Estimates, from a fitted model

For each compound: ML-estimated formation energy [eV atom⁻¹]; ML-estimated characteristic Debye temperature [K]; ML-estimated thermal conductivity [W/(m K)]; ML-estimated average atomic volume [Å^3]
Cs2Li3TaH2O6 | -2.15 270 0.84 14.0
Al2GeO5 | -2.93 720 8.5 10.7
NaMnS2 | -1.09 320 2.41 19.3
trisodium vanadate (Na3VO4) | -2.31 430 2.62 13.6
MgAl2Au | -0.39 320 54 17.5
Gd4ZrMnSi10Pt6 | -0.97 320 3.76 17.1
Ni2NGa | -0.29 380 24.4 10.7
ErH4N3O11 | -0.99 300 1.32 10.9
TmO3 (P63/mmc, no. 194) | -2.47 360 3.10 11.6
KRb2LaCl6 | -2.43 170 0.82 35
Y5F3 | -2.26 310 5.3 20
Cu3S2 | -0.27 290 2.74 15.6
aluminium oxyfluoride (AlOF) (P21/c, no. 14) | -3.74 820 20.4 9.6
K2NaErCl6 | -2.42 220 1.12 28
CaH4Br2O2 | -1.52 240 1.45 15.3
SnH3OCl3 | -0.97 190 0.88 17.8
PPt3 | -0.37 200 11.3 14.7
ScAl4 | -0.36 490 46.9 17.7
Na2PdO2 (Immm, no. 71) | -1.30 370 4.25 13.2
CrGe2SCl9 | -1.09 190 1.01 27
cobalt sesquiselenide (Co2Se3) | -0.37 320 2.59 16.5
Ta9Al37Cu2 | -0.26 460 15.3 16.0
Ag3SbO4 | -0.80 210 1.62 14.0
Ga4CO4 | -1.72 450 8.9 13.9
NaAlH2TiO5 | -2.49 580 2.48 10.3
CdHBrO | -1.17 220 1.69 16.2
beryllium diphosphide (BeP2) | -0.44 680 37.9 16.0
GdS3 | -1.55 260 2.73 21
Ta1.9Zr0.1C0.985 | -0.66 420 30.9 13.8
K2Se5 | -0.63 170 0.90 30
V3TaN | -0.59 430 24.4 12.7
EuDyP2 | -1.60 290 3.41 24